Machine-learning estimates, not calculations

MoB (001) [I41/amd] deposited on Hf2Si (001) [I4/mcm] was studied in ML-predicted r²SCAN+rVV10, where its ideal work of separation equals 4.63 J/m².
MoB (001) [I41/amd] deposited on As2S3 (010) [P21/c] was studied in ML-predicted r²SCAN+rVV10 (remark: this method failed a lab check: work of separation), where its ideal work of separation equals 1.2 J/m².
Ta2GaC (0001) [P63/mmc] deposited on InBi (102) [P4/nmm] was studied in ML-predicted r²SCAN+rVV10, where its ideal work of separation equals 2.33 J/m².
Pb (100) [Fm-3m] deposited on NaF (100) [Fm-3m] was studied in ML-predicted r²SCAN+rVV10 (remark: this method failed a lab check: work of separation), where its ideal work of separation equals 0.24 J/m².